Estimates, from a fitted model

For each compound: ML-estimated band gap [electronvolts]; ML-estimated ΔH_f [eV/atom]; ML-estimated average volume per atom [Å³/atom]; ML-estimated bulk modulus B [GPa]
magnesium molybdenum nitride (Mg3MoN4) = 3.10 -0.9 12.8 120
MgGe0.8Pb0.2O3 = 3.96 -2.4 10.3 170
aluminum gallium phosphide (Al0.79Ga0.21P) = 2.45 -0.74 20 90
Sr2GaSbO6 = 4.03 -2.6 12.1 170
Cs4GeBr6 = 3.79 -1.7 40 11
Au2Mn2O7 = 1.40 -1.0 11.7 90
zinc cobalt tin oxide (ZnCoSn2O6) = 2.52 -1.8 11.4 180
Tl0.04Ag1.96BeSiS4 (space group I-4, no. 82) = 3.40 -0.67 19.1 75